Estimates only: a machine-learned model predicted what each named method would give, and no value below is a calculation or measurement. Some random noise has been added.

Here the pair binding strength (energy by which the neutral pair lies below its separate neutral constituents) for a complex of the Ga_Si substitutional defect and Ru occupying one Si site at nearest-neighbour separation in SiGe, ordered as zinc blende (the real alloy is random) is given by estimated HSE06 as 0.41 eV.
If estimated HSE06 is used for Ge (Fd-3m) containing a substitutional C atom and a single S interstitial as nearest neighbours, the resulting neutral-pair binding energy is about 0.86 eV.
We consider the 1NN complex of C at a site normally held by Si with a single Cd atom replacing Si in silicon, for which the estimated HSE06 association energy (energy released on pairing, with all species neutral) is 1.1 eV.
With exchange and correlation described by estimated HSE06, the pair binding energy (energy of the isolated neutral defects minus that of the neutral pair) for Ni occupying one Si site immediately neighbouring the P-on-Si substitution in Si (Fd-3m) is about 1.7 eV.
Density functional theory with estimated HSE06 puts the defect binding energy (pair and separate parts all uncharged, positive means bound) for a single Ag interstitial and an extra Cl atom between lattice sites on neighbouring sites in Ge at about 1.2 eV.
The estimated HSE06 functional places the interstitial detachment energy (cost of moving the added interstitial far from the cluster, all species neutral) for the vacancy-dopant cluster Al4V in Si with Cu at an interstitial site attached at 2.4 eV.
Question: For a vacancy whose nearest neighbours include three B and one Te in Si (Fd-3m), what is the cluster binding energy (isolated neutral vacancy and dopants minus the neutral cluster) in estimated HSE06? Answer: about 5.0 eV.
Note that the estimated HSE06 interstitial trapping energy for the complex formed when one Ti atom in an interstitial position joins the vacancy-dopant cluster Be4V in germanium (remark: all defects neutral) is about 2.4 eV.
The estimated HSE06 data give the binding energy (drop in energy from two distant neutral defects to one neutral pair) for the Pt_Si substitutional defect and F at an interstitial site in adjacent positions in the SiGe, ordered as zinc blende (the real alloy is random) lattice as 0.89 eV.
